Surrogate-model predictions

marcasite-type NiSb2 (110)/CsCl-type HoHg (110) junction by surrogate r2SCAN+rVV10 -> ideal work of separation 2.26 J/m2
cubic Ti2C (100)/orthorhombic Cu2SnTe3 (010) junction by surrogate r2SCAN+rVV10 -> ideal work of separation 2.13 J/m2
ZrN (110) (rock salt type)/Li (110) interface by surrogate r2SCAN+rVV10 (remark: this method has passed no lab check, and failed one on pairs that react) -> ideal work of separation 2.3 J/m2
L12 ScRh3 (110)/orthorhombic Y4C5 (010) junction by surrogate r2SCAN+rVV10 -> ideal work of separation 4.03 J/m2
Pnnm PtGe2(010) on P4/mmm TiAlN2(001) [rock salt (100)] by surrogate r2SCAN+rVV10 -> ideal work of separation 2.01 J/m2
C-terminated Ti3AlC (111) (antiperovskite type)/CoAl (110) interface by surrogate r2SCAN+rVV10 (remark: this method has passed no lab check, and failed one on pairs that react) -> ideal work of separation 4.06 J/m2
cubic PtSn2 (111)/tetragonal Bi2O2Te (101) junction by surrogate r2SCAN+rVV10 (remark: this method failed a lab check: work of separation) -> ideal work of separation 0.51 J/m2
Pm-3m LaB6(111) on R-3c InF3(0001) by surrogate r2SCAN+rVV10 (remark: this method failed a lab check: work of separation) -> ideal work of separation 0.9 J/m2
tetragonal InBi (001)/face-centered cubic Ni (110) junction by surrogate r2SCAN+rVV10 -> ideal work of separation 2.35 J/m2
Y2O3 (110) (bixbyite type)/Ag (001) interface by surrogate r2SCAN+rVV10 (remark: this method failed a lab check: a work of adhesion's change between two substrates) -> ideal work of separation 0.87 J/m2
P63/mmc Zr2InN(0001) on R-3m Sb(0001) by surrogate r2SCAN+rVV10 -> ideal work of separation 2 J/m2
rock-salt TbAs (100)/rhombohedral KErTe2 (10-14) junction by surrogate r2SCAN+rVV10 (remark: this method failed a lab check: work of separation) -> ideal work of separation 0.71 J/m2
MgSiN2 (100) (β-NaFeO2 type)/TiAl (101) interface by surrogate r2SCAN+rVV10 (remark: this method failed its lab check) -> ideal work of separation 2.6 J/m2
TiO2-terminated BaTiO3 (001) (cubic perovskite type)/Ga (010) interface by surrogate r2SCAN+rVV10 (remark: this method failed a lab check: a work of adhesion's change between two substrates) -> ideal work of separation 1.02 J/m2
tetragonal LaCuOSe (101)/cubic Mg2Sn (111) junction by surrogate r2SCAN+rVV10 -> ideal work of separation 0.95 J/m2
hexagonal Hf (0001)/α-Th (100) junction by surrogate r2SCAN+rVV10 -> ideal work of separation 2.79 J/m2
Fm-3m NaCl(100) on R-3m Ba3As2O8(01-12) by surrogate r2SCAN+rVV10 -> ideal work of separation 0.5 J/m2
C-terminated W2C (110) (ζ-Fe2N type)/Be (0001) interface by surrogate r2SCAN+rVV10 (remark: this method has passed no lab check, and failed one on pairs that react) -> ideal work of separation 2.86 J/m2
Ga2O3 (100) (β-gallia structure)/Be (0001) interface by surrogate r2SCAN+rVV10 (remark: this method failed a lab check: a work of adhesion's change between two substrates) -> ideal work of separation 0.62 J/m2
orthorhombic Cu2GeTe3 (010)/rhombohedral Bi4Se3 (0001) junction by surrogate r2SCAN+rVV10 -> ideal work of separation 0.31 J/m2
rhombohedral Bi4Se3 (0001)/orthorhombic Fe3Al2Si4 (021) junction by surrogate r2SCAN+rVV10 -> ideal work of separation 1.1 J/m2
orthorhombic MoP2 (111)/tetragonal FeNi (101) junction by surrogate r2SCAN+rVV10 -> ideal work of separation 3.54 J/m2
rhombohedral LaCuO3 (11-20)/trigonal Te (10-10) junction by surrogate r2SCAN+rVV10 (remark: this method failed a lab check: work of separation) -> ideal work of separation 0.56 J/m2
tetragonal FeNi (100)/tetragonal TiAl3 (001) junction by surrogate r2SCAN+rVV10 -> ideal work of separation 3.97 J/m2
bcc Na (110)/trigonal Zr5Te6 (11-20) junction by surrogate r2SCAN+rVV10 -> ideal work of separation 0.86 J/m2
I4/mmm TiH2(101) on P63/mmc YCuO2(11-20) by surrogate r2SCAN+rVV10 (remark: this method failed a lab check: work of separation) -> ideal work of separation 1.26 J/m2
rhombohedral RbErS2 (0001)/rhombohedral La2GeI2 (0001) junction by surrogate r2SCAN+rVV10 -> ideal work of separation 0.23 J/m2
η′-Cu6Sn5 (001)/cubic GaAs (100) junction by surrogate r2SCAN+rVV10 (remark: this method failed a lab check: work of separation) -> ideal work of separation 1.6 J/m2
hexagonal NbAu2 (10-10)/hexagonal PbI2 (0001) junction by surrogate r2SCAN+rVV10 (remark: this method failed a lab check: work of separation) -> ideal work of separation 1 J/m2
Im-3m Nb(111) on C2/c PrNbO4(22-1) by surrogate r2SCAN+rVV10 (remark: this method failed a lab check: work of separation) -> ideal work of separation 2.13 J/m2
hexagonal Ta2GaC (0001)/trigonal CaO2H2 (0001) junction by surrogate r2SCAN+rVV10 (remark: this method failed a lab check: work of separation) -> ideal work of separation 0.55 J/m2
hexagonal Ti2AlC (0001)/hexagonal NbAu2 (11-20) junction by surrogate r2SCAN+rVV10 -> ideal work of separation 4.79 J/m2